Surrogate-model predictions

formula; space group; system; theory; remark; result
germanium; -; F_i defect directly beside one Be atom in an interstitial position; ML-HSE06; shallow levels aren't counted; transition level above valence band (+1/-1) 0.69 eV
HfO2; Pca21; 1NN complex of the Mg_Hf substitutional defect with an interstitial Cu atom; estimated HSE06; shallow levels aren't counted; E(0/-1) − E_VBM 2.96 eV
wurtzite GaN; -; tin substituting for gallium paired with an extra, interstitial beryllium atom; ML-estimated HSE06; shallow levels aren't counted; ε(+3/+1) − E_V 2.64 eV
Cu2O; Pn-3m; Mo on Cu's site next to interstitial Mn; ML-HSE06; shallow levels aren't counted; +2/+1 charge-state transition energy above the VBM 0.84 eV
4H-SiC; -; nearest-neighbour pair of the Cr interstitial and the Pd_Si substitutional defect; ML-predicted HSE06; shallow levels aren't counted; transition level above valence band (+2/+1) 0.18 eV
rutile GeO2; -; Mo_Ge-Y_Ge complex; estimated HSE06; shallow levels aren't counted; E(0/-1) − E_VBM 3.43 eV
quartz (SiO2); P3221; K_Si substitution next to a magnesium atom occupying a silicon site; ML-HSE06; shallow levels aren't counted; ε(-3/-5) referenced to the valence band edge 5.32 eV
Hf0.5Zr0.5O2 in hafnia's polar orthorhombic form, with Hf and Zr in alternate (001) planes; -; complex of a Lu atom occupying a Hf site and Ta on the Zr site; ML-predicted HSE06; shallow levels aren't counted; transition level above valence band (+1/0) 0.45 eV
alpha-Al2O3; -; Mo on the Al sublattice in the first coordination shell of the Fe_Al substitutional defect; ML-estimated HSE06; shallow levels aren't counted; -1/-2 ionization level above the VBM 6.57 eV
hexagonal La2O3; -; 1NN complex of an interstitial Mn atom with a vacant O site; estimated HSE06; shallow levels aren't counted; ε(0/-1) − E_V 4.46 eV
wurtzite AlN; P63mc; Li_i-O_i complex; ML-predicted HSE06; shallow levels aren't counted; location of ε(+1/-1) above the valence band edge 2.58 eV
silicon; -; Cl_i-Fe_i complex; ML-estimated HSE06; shallow levels aren't counted; transition level above valence band (+2/+1) 0.14 eV